V3SeBr7 (space group Cm) by ML-r2SCAN+U+rVV10 => CB1–CB2 separation within the CBM spin channel 0.04 eV
VMgCuO4 (space group Cmcm) by ML-r2SCAN meta-GGA => wavenumber of the highest-lying longitudinal polar phonon 927 1/cm
YNbHf2 (space group P4/mmm) by ML-r2SCAN meta-GGA => dip position in the reflection spectrum 480 nm
Ga9Ba2Lu3 (space group Immm) by ML-r2SCAN+rVV10 => magnetic moment 0.000 Bohr magnetons per atom
SnBiSc4Se2 (space group P2/m) by ML-r2SCAN+rVV10 => largest principal value of ωp 3.56 eV
MoTi2Si6 (space group C222) by ML-r2SCAN meta-GGA => FM stabilisation energy against the most favourable competing order -1 meV per magnetic atom
Cu3RhLa (space group I4mm) by ML-r2SCAN meta-GGA => Poisson coefficient 0.394
VRb2TeN2 (space group C2/m) by ML-r2SCAN+rVV10 => E_coh (SOC) 3.94 eV atom⁻¹
CoY (space group R-3m) by ML-r2SCAN+rVV10 => Re(ε) at 633 nm 3.0
Cd3Ta4O12F2 (space group R-3m) by ML-r2SCAN meta-GGA => magnetic moment 0.000 Bohr magnetons per atom
Cu5Te3 (space group P-3m1) by ML-r2SCAN meta-GGA => E_coh 3.29 eV atom⁻¹
BaEuCuSi8Sn (space group P4/mmm) by ML-r2SCAN meta-GGA => Pugh ratio (K/G) 1.70